Machine-learning estimates, not calculations

## InGaP2(100) [zincblende (110)]/Nd2O3(0001) interface
ML-estimated r²SCAN+rVV10 results
work of separation per unit area: 0.72 J/m2

## PdTe2(0001)/TaSi2(10-11) interface
ML-estimated r²SCAN+rVV10 results
work of separation per unit area: 1.6 J/m2

## Pd(111)/trigonal GeO2(10-10) interface
ML-estimated r²SCAN+rVV10 results
remark: this method failed a lab check: work of separation
work of separation per unit area: 2.5 J/m2

## TaAs2(10-1)/TaO2(100) interface
ML-estimated r²SCAN+rVV10 results
work of separation per unit area: 0.66 J/m2

## Fm-3m Cu(110) on Pnma CaMnO3(010)
ML-estimated r²SCAN+rVV10 results
remark: this method failed a lab check: work of separation
work of separation per unit area: 2.05 J/m2

## Rh(111) on MgB2(10−11) (aluminium diboride structure)
ML-estimated r²SCAN+rVV10 results
remark: this method has passed no lab check, and failed one on pairs that react
interface separation energy: 4.2 J/m2

## YZn(100)/PtGe2(010) interface
ML-estimated r²SCAN+rVV10 results
work of separation per unit area: 2.91 J/m2

## KLaO2(10-14)/SrZn2As2(0001) interface
ML-estimated r²SCAN+rVV10 results
work of separation per unit area: 0.84 J/m2